compound  space group  method  estimated bandgap [eV]
AgGe₈Mg₁₁Sr₃  C2/m  ML-r²SCAN  0.0